| Crystal | Space group | System | Functional | Remark | EA [eV] |
|---|---|---|---|---|---|
| Tb3TaO7 | C2221 | (110) facet, from the bulk band edges | ML-HSE06 | 4f levels left out | 2.3 |